Surrogate-model predictions (not calculations):

orthorhombic Pd3Te2(010) on monoclinic AlGa3N4(010) [wurtzite (11-20)] | ML-r²SCAN+rVV10 with HSE06 band edges (remark: this method failed a lab check) | n-type Schottky barrier height 1.87 eV
orthorhombic YGe3(010) on hexagonal WSe2(0001) | ML-r²SCAN+rVV10 with HSE06 band edges (remark: this method failed a lab check) | n-type Schottky barrier height 0.36 eV
P63/mcm Sc5Si3(10-10) on Fm-3m ZnS(100) | ML-r²SCAN+rVV10 with HSE06 band edges (remark: this method failed a lab check) | n-type Schottky barrier height 0.07 eV
rock-salt NbN(100) on cubic BaF2(111) | ML-r²SCAN+rVV10 with HSE06 band edges (remark: this method failed a lab check) | n-type Schottky barrier height 1.68 eV